| compound | symmetry | system | method | remark | result |
|---|---|---|---|---|---|
| TiNbAlC | P-3m1 | - | ML-r2SCAN | - | modulus of rigidity 126 GPa |
| LaBr3 (10-11) [P6_3/m]/Sr3Sn2O7 (100) [Cmcm] stack | - | - | ML-r2SCAN+rVV10 | this method failed a lab check | W_sep 0.35 J/m2 |
| orthorhombic Re3B | No. 62 | - | ML-PBEsol | - | modulus of rigidity 161 GPa |
| tetragonal BaInBTe4 | No. 125 | - | ML-r2SCAN+rVV10 | - | effective mass of holes 0.69 m_e |
| LaInO3–PbZr0.25Ge0.75O3 heterointerface (substrate: KNbO3(001)) | - | - | an ML model of a dielectric-dependent hybrid + SOC | this method failed a lab check | valence-band edge of LaInO3 above that of PbZr0.25Ge0.75O3 -0.61 eV |
| F-43m AlSb(110) on Fm-3m TiC(100) | - | - | ML-r2SCAN+rVV10 | this method failed a lab check | W_sep 1.10 J/m2 |
| rhombohedral KBaPdSbO6 | No. 160 | V_O[0] defect, oxygen chemical potential at its upper limit | ML-r2SCAN+rVV10 | - | defect formation energy 1.77 eV |
| Nb4SnGeO14 | Pnma | - | ML-r2SCAN0 | - | ε∞ 4.29 |
| C2/m CuNbO3(110) on Pm-3m TlCl(110) | - | - | ML-r2SCAN+rVV10 with HSE06 band edges | - | valence-band edge of CuNbO3 above that of TlCl 0.30 eV |
| trigonal La10Ni3Rh2N15 | No. 156 | (10-10) surface plane | ML-r2SCAN+rVV10 | - | work function φ 2.75 eV |
| I-42m Cu2ZnGeSe4(101) on P42/nmc HfO2(001) | - | - | ML-r2SCAN+rVV10 with HSE06 band edges | - | valence-band edge of Cu2ZnGeSe4 above that of HfO2 3.84 eV |
| monoclinic IrCrTeO6 | No. 7 | - | ML-r2SCAN+U and HSE06 | - | static εr 13.4 |
| Al | Fm-3m | dilute V solute | ML-r2SCAN | - | solution energy E_sol (elemental solute reference) -0.74 eV |
| β-Ga2O3–β-Al1.25In0.5Ga0.25O3 heterointerface (substrate: β-Al0.25In0.5Ga1.25O3(010)) | - | - | an ML model of a dielectric-dependent hybrid + SOC | this method failed a lab check | valence-band edge of β-Ga2O3 above that of β-Al1.25In0.5Ga0.25O3 0.20 eV |
| CaYCuTeSe2 | Cmcm | Mn on Cu's site | ML-HSE06 | further charges may be stable | charge-state transition level (0/+) referenced to the VBM 1.12 eV |
| β-(Al0.25Ga0.75)2O3–β-(Al0.625Ga0.375)2O3 heterointerface (substrate: β-AlGaO3(−201)) | - | - | an ML model of a dielectric-dependent hybrid + SOC | this method failed a lab check | valence-band edge of β-Al0.5Ga1.5O3 above that of β-Al1.25Ga0.75O3 0.27 eV |